Machine-learning estimates for materials that may not exist (not calculations)

CuCdO2 (space group C2/m) | ML-DD-r2SCANH with spin-orbit coupling | predicted E_gap 2.3 eV